orthorhombic CoAu14Al in No. 38 was studied in ML-r2SCAN, where its states at the Fermi level equals 0.32 per eV per atom. Within ML-r2SCAN, cubic CrRhPtPd in No. 216 is found to have a states at the Fermi level of 1.2 per eV per atom. tetragonal MnPtZn2 in No. 139 was studied in ML-r2SCAN, where its states at the Fermi level equals 0.29 per eV per atom. orthorhombic Y2PdSn in No. 38 was studied in ML-r2SCAN, where its states at the Fermi level equals 0.48 per eV per atom. Within ML-r2SCAN, orthorhombic Nb3MnIr4 in No. 51 is found to have a states at the Fermi level of 0.69 per eV per atom. tetragonal La2Pd4ZnAl3 in No. 115 was studied in ML-r2SCAN, where its states at the Fermi level equals 0.68 per eV per atom. Sr3RhN4 in C2/m was studied in ML-r2SCAN, where its states at the Fermi level equals 0.29 per eV per atom. Within ML-r2SCAN, tetragonal Zr6Cd15Te8RhO10 in No. 139 is found to have a states at the Fermi level of 0.12 per eV per atom. Within ML-r2SCAN, tetragonal U2CaC2 in No. 139 is found to have a states at the Fermi level of 0.66 per eV per atom. Within ML-r2SCAN, YRu2Te2 in P4/nmm is found to have a states at the Fermi level of 0.52 per eV per atom. Within ML-r2SCAN, monoclinic Cr2Pd8Cu in No. 12 is found to have a states at the Fermi level of 1.0 per eV per atom. cubic RuPtZn6 in No. 225 was studied in ML-r2SCAN, where its states at the Fermi level equals 0.33 per eV per atom. monoclinic Ca3Si2Zn2 in No. 12 was studied in ML-r2SCAN, where its states at the Fermi level equals 0.38 per eV per atom. Within ML-r2SCAN, tetragonal V8Ag9Ge4Os3 in No. 121 is found to have a states at the Fermi level of 0.48 per eV per atom. rhombohedral ICu3Ni14 in No. 160 was studied in ML-r2SCAN, where its states at the Fermi level equals 0.9 per eV per atom. hexagonal Tb22Mn21CoSi3Ni7Pd14 in No. 189 was studied in ML-r2SCAN, where its states at the Fermi level equals 0.58 per eV per atom.